Properties predicted by machine learning (not first-principles results)

When the Si0.59375Ge0.40625–Si0.65625Ge0.34375 heterointerface grown on Si(001) is calculated with ML-HSE06 with spin–orbit coupling (remark: this method failed a lab check), the electron barrier from the first layer into the second is -0.02 eV.
When the AlAs0.0625P0.9375–ZnS0.5625Te0.4375 heterointerface grown on GaP(001) is calculated with ML-HSE06 with spin–orbit coupling (remark: this method failed a lab check), the electron barrier from the first layer into the second is 0.53 eV.
When the In0.9375Al0.0625As0.1875P0.8125–In0.5Al0.25Ga0.25As0.5625Sb0.4375 heterointerface grown on GaSb(001) is calculated with ML-HSE06 with spin–orbit coupling (remark: this method failed a lab check), the electron barrier from the first layer into the second is 0.14 eV.
When GaAs/In0.9375Ga0.0625P on GaAs(110) is calculated with ML-HSE06 with spin–orbit coupling (remark: this method failed a lab check), the electron barrier from the first layer into the second is -0.09 eV.
We ran ML-HSE06 with spin–orbit coupling on the Ge–Si0.625Ge0.3125Sn0.0625 heterointerface grown on Si0.75Ge0.25(001) (remark: this method failed a lab check) and found that its electron barrier from the first layer into the second is -0.30 eV.
We ran ML-HSE06 with spin–orbit coupling on CdSe/In0.625Ga0.375As on InP(001) (remark: this method failed a lab check) and found that its electron barrier from the first layer into the second is -0.05 eV.
We ran ML-HSE06 with spin–orbit coupling on Al0.5Ga0.5As/InAs0.5625P0.25Sb0.1875 on GaAs(001) (remark: this method failed a lab check) and found that its electron barrier from the first layer into the second is -0.86 eV.
When GaP/In0.6875Al0.3125As on In0.49Ga0.51As(001) is calculated with ML-HSE06 with spin–orbit coupling (remark: this method failed a lab check), the electron barrier from the first layer into the second is -0.06 eV.
We ran ML-HSE06 with spin–orbit coupling on the In0.1875Al0.3125Ga0.5N–Al0.3125Ga0.6875N heterointerface grown on Al0.25Ga0.75N(0001) (remark: this method failed a lab check) and found that its electron barrier from the first layer into the second is 0.55 eV.
We ran ML-HSE06 with spin–orbit coupling on In0.375Ga0.625As0.375P0.625/Hg0.5625Cd0.4375S0.75Te0.25 on In0.125Al0.875Sb(001) (remark: this method failed a lab check) and found that its electron barrier from the first layer into the second is -0.35 eV.
When the AlAs0.5625P0.4375–Al0.4375Ga0.5625As heterointerface grown on GaAs(001) is calculated with ML-HSE06 with spin–orbit coupling (remark: this method failed a lab check), the electron barrier from the first layer into the second is 0.48 eV.
We ran ML-HSE06 with spin–orbit coupling on In0.625Al0.375As/In0.3125Ga0.6875As on GaAs(110) (remark: this method failed a lab check) and found that its electron barrier from the first layer into the second is -0.13 eV.
When the Ge0.9375Sn0.0625–Si0.5Ge0.5 heterointerface grown on Si(001) is calculated with ML-HSE06 with spin–orbit coupling (remark: this method failed a lab check), the electron barrier from the first layer into the second is -0.16 eV.
When the Al0.125Ga0.875As–Zn0.4375Cd0.5625Se heterointerface grown on Hg0.3125Cd0.6875Te(001) is calculated with ML-HSE06 with spin–orbit coupling (remark: this method failed a lab check), the electron barrier from the first layer into the second is 0.33 eV.
We ran ML-HSE06 with spin–orbit coupling on the Al0.125Ga0.875As0.8125Sb0.1875–Al0.8125Ga0.1875As0.75Sb0.25 heterointerface grown on Zn0.375Cd0.625Se(001) (remark: this method failed a lab check) and found that its electron barrier from the first layer into the second is 0.43 eV.
We ran ML-HSE06 with spin–orbit coupling on the ZnTe–Zn0.4375Hg0.5625Te heterointerface grown on GaSb(001) (remark: this method failed a lab check) and found that its electron barrier from the first layer into the second is -1.02 eV.